Values estimated by a neural network for materials that may not exist

## Zn11GaY (C2/m, monoclinic)
ML-r²SCAN results
cohesive energy: 1.9 eV/atom

## SrB2O4 (C2/m)
ML-r²SCAN results
cohesive energy: 6.5 eV/atom

## Rb12Na (Im-3)
ML-r²SCAN results
cohesive energy: 1.7 eV/atom

## HfAuPtGa (F-43m, cubic)
ML-r²SCAN results
cohesive energy: 5.2 eV/atom

## Y4Pt3Sn (Pmm2, orthorhombic)
ML-r²SCAN results
cohesive energy: 5.8 eV/atom

## Co3Be2P2 (P63mc)
ML-r²SCAN results
cohesive energy: 4.4 eV/atom

## BaFe8Si4NiIr (R3m, rhombohedral)
ML-r²SCAN results
cohesive energy: 4.8 eV/atom

## NaMgTiTaO6 (P2_1, monoclinic)
ML-r²SCAN results
cohesive energy: 6.3 eV/atom

## Zr2PtC (Cmcm)
ML-r²SCAN results
cohesive energy: 7.2 eV/atom

## TaRhGe2 (Pm, monoclinic)
ML-r²SCAN results
cohesive energy: 5.7 eV/atom

## C16H14S5 (P-1)
ML-r2SCAN+rVV10 results
cohesive energy: 4.9 eV/atom

## ordered In0.5Ga2.5N2 (R3m, rhombohedral)
ML-r²SCAN results
cohesive energy: 4.0 eV/atom

## C7H10CuO10 (P-1, triclinic)
ML-r²SCAN results
cohesive energy: 4.7 eV/atom

## KLi2BS3 (P212121)
ML-r2SCAN+rVV10 results
cohesive energy: 4.0 eV/atom

## Zr2Co2Al (Immm, orthorhombic)
ML-r²SCAN results
cohesive energy: 5.3 eV/atom

## ordered HgTe0.75Se0.25 (Cmmm, orthorhombic)
ML-r2SCAN+rVV10 results
cohesive energy: 1.8 eV/atom

## Na2ZnF5 (Immm)
ML-r²SCAN results
cohesive energy: 3.4 eV/atom

## Zn4ZrAs4 (P-1, triclinic)
ML-r2SCAN+rVV10 results
cohesive energy: 3.1 eV/atom

## KAgMo2O8 (Pc, monoclinic)
ML-r²SCAN results
cohesive energy: 4.8 eV/atom

## UAl2Cu (P6_3/mmc, hexagonal)
ML-r²SCAN results
cohesive energy: 4.3 eV/atom

## Sc2RuPd (P4/mmm, tetragonal)
ML-r²SCAN results
cohesive energy: 5.5 eV/atom

## Sc2MgRh2 (P4/mbm, tetragonal)
ML-r²SCAN results
cohesive energy: 4.9 eV/atom

## MgCo4Rh8Zn3 (Pm-3m)
ML-r²SCAN results
cohesive energy: 4.5 eV/atom

## Zr2CuSi (Pmc2_1, orthorhombic)
ML-r²SCAN results
cohesive energy: 5.6 eV/atom

## Hf7SnTh8N16 (P-1, triclinic)
ML-r²SCAN results
cohesive energy: 7.2 eV/atom

## PdCuAgZn (F-43m, cubic)
ML-r²SCAN results
cohesive energy: 3.3 eV/atom

## C10H13N5O4 (P2_1, monoclinic)
ML-r2SCAN+rVV10 results
cohesive energy: 4.7 eV/atom

## SrIrPtIn (Imm2, orthorhombic)
ML-r²SCAN results
cohesive energy: 4.8 eV/atom

## C3H2RbN5O5 (P21/c)
ML-r2SCAN+rVV10 results
cohesive energy: 4.5 eV/atom

## SrZnGa2S5 (Pca2_1, orthorhombic)
ML-r²SCAN results
cohesive energy: 3.9 eV/atom

## CsNb4Ti2As10Te2 (C2/m, monoclinic)
ML-r2SCAN+rVV10 results
cohesive energy: 4.5 eV/atom

## Sr7Pd5Pt12 (P-43m, cubic)
ML-r²SCAN results
cohesive energy: 5.0 eV/atom